Estimated by a model fitted to DFT

| formula | space group | system | functional | remark | result |
|---|---|---|---|---|---|
| Sc2O3 | Ia-3 | F migration by the vacancy mechanism, bixbyite, on O's site, paired with a vacancy of O, charge +3 | ML-predicted r²SCAN | - | migration barrier 1.07 eV |
| beta-gallium(III) oxide | C2/m, no. 12 | beryllium–oxygen defect pair (Be_Ga–O_Ga) | surrogate HSE06 | shallow levels aren't counted | transition level above valence band (-1/-2) 3.29 eV |
| 4H-SiC | P63mc | B on Si's site next to Zn on C's site | estimated HSE06 | - | binding energy (positive if they attract) (B_Si(-1) + Zn_C(0) → B_Si–Zn_C(-1)) 1.45 eV |
| zinc-blende Si₀.₅Ge₀.₅ | F-43m, no. 216 | silver–beryllium defect pair (Ag_Si–Be_Si), alloy with ordered site occupancy | ML-HSE06 | - | binding energy (positive if they attract) (Fermi level at the valence band's top) 0.73 eV |
| diamond-cubic carbon | Fd-3m, no. 227 | v_C-mediated Hf_C diffusion, charge state -2 | surrogate r²SCAN | - | migration barrier 8.87 eV |
| bixbyite indium(III) oxide | Ia-3, no. 206 | calcium–hafnium defect pair (Ca_In–Hf_In) | estimated HSE06 | shallow levels aren't counted | transition level above valence band (+1/0) 0.32 eV |
| zircon-type hafnium silicate | I4₁/amd, no. 141 | interstitial silver (Agᵢ) diffusion, charge state -1 | ML-predicted HSE06 | - | migration barrier 0.26 eV |
| diamond cubic Si | Fd-3m | Ag on Si's site next to interstitial Co | surrogate HSE06 | - | binding energy (positive if they attract) (Ag_Si(0) + Co_i(+1) → Ag_Si–Co_i(+1)) 0.7 eV |
| gallium nitride (GaN) | - | interstitial niobium (Nbᵢ) diffusion, charge state +3 | ML-predicted r²SCAN | - | migration barrier 1.68 eV |
| A-type lanthana | - | sulfur–scandium defect pair (S_O–Sc_La) | ML-estimated HSE06 | - | binding energy (positive if they attract) (between neutral defects) 0.69 eV |
| bromellite (beryllium oxide) | - | boron–carbon defect pair (B_Be–C_O) | ML-predicted HSE06 | - | binding energy (positive if they attract) (between neutral defects) 6.41 eV |
| theta-aluminum oxide | C2/m, no. 12 | magnesium–nickel defect pair (Mg_Al–Niᵢ) | surrogate HSE06 | - | binding energy (positive if they attract) (Mg_Al(-1) + Ni_i(+1) → Mg_Al–Ni_i(0)) 0.85 eV |
| anatase TiO2 | I41/amd | La on Ti's site next to N on O's site | estimated HSE06 | shallow levels aren't counted | transition level above valence band (+4/+1) 2.25 eV |
| m-hafnia | - | cobalt–nitrogen defect pair (Coᵢ–Nᵢ) | surrogate HSE06 | - | binding energy (positive if they attract) (Co_i(+2) + N_i(+1) → Co_i–N_i(+3)) -0.03 eV |
| h-boron nitride | - | cadmium–indium defect pair (Cd_B–In_B) | ML-predicted HSE06 | shallow levels aren't counted | transition level above valence band (0/-1) 2.17 eV |
| β-Si3N4 | P63/m | Y on Si's site next to a vacancy of N | estimated HSE06 | shallow levels aren't counted | transition level above valence band (0/-1) 3.33 eV |
| HfZrO4 | Pc | Ge on Zr's site next to In on Zr's site, an ordered alloy | ML-HSE06 | shallow levels aren't counted | transition level above valence band (+1/0) 0.63 eV |
| monoclinic zirconium dioxide | - | niobium–niobium defect pair (Nb_Zr–Nb_Zr) | ML-HSE06 | - | binding energy (positive if they attract) (Nb_Zr(0) + Nb_Zr(0) → Nb_Zr–Nb_Zr(0)) 0.12 eV |
| cuprite copper(I) oxide | Pn-3m, no. 224 | interstitial arsenic (Asᵢ) diffusion, charge state +3 | ML-estimated r²SCAN | - | migration barrier 0.92 eV |
| wurtzite AlN | P63mc | La on Al's site next to Ti on Al's site | ML-predicted HSE06 | shallow levels aren't counted | transition level below conduction band (+1/0) 1.98 eV |
| tetragonal SrTiO3 | I4/mcm | Li on Sr's site next to Y on Sr's site | ML-estimated HSE06 | - | binding energy (positive if they attract) (Fermi level at mid-gap) -0.09 eV |
| tetragonal tin monoxide | P4/nmm, no. 129 | interstitial sulfur (Sᵢ) diffusion, charge state 0 | ML-predicted r²SCAN | - | migration barrier 0.85 eV |
| aluminum arsenide (AlAs) | - | silicon–cobalt defect pair (Si_Al–Coᵢ) | ML-predicted HSE06 | - | binding energy (positive if they attract) (Si_Al(+1) + Co_i(0) → Si_Al–Co_i(+1)) 0.07 eV |
| 2H-WS2 | P63/mmc | Sn on W's site next to Sr on W's site | ML-HSE06 | - | binding energy (positive if they attract) (Sn_W(-1) + Sr_W(-1) → Sn_W–Sr_W(-2)) 0.51 eV |
| zinc telluride (ZnTe) | - | tin–vacancy defect pair (Sn_Zn–v_Zn) | ML-HSE06 | - | binding energy (positive if they attract) (Sn_Zn(+2) + v_Zn(-2) → Sn_Zn–v_Zn(0)) 1.27 eV |
| MoS2 | P63/mmc | W migration by the interstitial mechanism, bulk 2H, charge +3 | ML-predicted r²SCAN | - | migration barrier 1.47 eV |
| α-quartz SiO2 | P3221 | F on O's site next to Y on Si's site | surrogate HSE06 | - | binding energy (positive if they attract) (between neutral defects) 6.33 eV |
| gallium antimonide (GaSb) | - | v_Ga-mediated Ta_Ga diffusion, charge state 0 | ML-r²SCAN | - | migration barrier 1.93 eV |
| rutile germania | P4₂/mnm, no. 136 | interstitial tungsten (Wᵢ) diffusion, charge state +2 | ML-predicted r²SCAN | - | migration barrier 2.05 eV |
| magnesium oxide (MgO) | - | beryllium–titanium defect pair (Be_Mg–Ti_Mg) | surrogate HSE06 | shallow levels aren't counted | transition level below conduction band (0/-1) 0.26 eV |
| IGZO (InGaZnO₄) | P2/m, no. 10 | aluminum–fluorine defect pair (Al_In–Fᵢ), alloy with ordered site occupancy | ML-HSE06 | shallow levels aren't counted | transition level above valence band (+1/0) 0.6 eV |
| zinc-blende boron arsenide | - | indium–vacancy defect pair (In_B–v_As) | estimated HSE06 | - | binding energy (positive if they attract) (In_B(0) + v_As(+1) → In_B–v_As(+1)) 2.05 eV |